Rough figures, taken from calculations and perturbed at random.

What does approximate PBE0 give for the (1+/0) donor level above the valence band of Hf on Al's site next to N on O's site in α-Al2O3 (R-3c)? 2.80 eV.
What does approximate PBE0 give for the (1-/2-) double acceptor level above the valence band of Ti replacing Mg paired with a Mg vacancy defect (TiMg–VMg) in magnesia (Fm3̄m, No. 225)? 6.44 eV.
Our approximate HSE06 estimate of the (0/1-) acceptor level above the valence band for Al on Si's site next to N on O's site in alpha-quartz SiO2 (P3221) is 3.26 eV.
Approximate HSE06 predicts the (3+/2+) triple donor level above the valence band for N replacing C paired with a C vacancy defect (NC–VC) in 4H-carborundum (P6₃mc, No. 186) to be 1.4 eV.
What does approximate r2SCAN give for the (1+/1-) transition level above the valence band of a germanium–oxygen divacancy (VGe–VO) in tetragonal germanium oxide (remark: the host may rearrange around v_Ge–v_O(+1); v_Ge–v_O can rearrange into a lower defect)? 0.59 eV.
Modelling O on N's site next to Si on Al's site in wurtzite AlN (P63mc) with approximate PBE0, one finds that the (2+/0) transition level above the valence band is 4.28 eV.
Applied to P on N's site next to P on N's site in wurtzite GaN (P63mc), approximate r2SCAN gives the (2+/0) transition level above the valence band as -0.04 eV.
The approximate r2SCAN result for the (1-/2-) double acceptor level above the valence band of Li replacing Be paired with Li replacing Be (LiBe–LiBe) in wurtzite beryllia is about 1.51 eV.
Approximate r2SCAN (2+/0) transition level above the valence band for Cl replacing O paired with La replacing Zr (ClO–LaZr) in monoclinic zirconium oxide (P2₁/c, No. 14): 0.3 eV.
With approximate r2SCAN, the (1+/0) donor level above the valence band for Al replacing Zr paired with Ta replacing Hf (AlZr–TaHf) in ordered Hf₀.₅Zr₀.₅O₂ (Pc, No. 7, ordered alloy structure) is 0.0 eV.
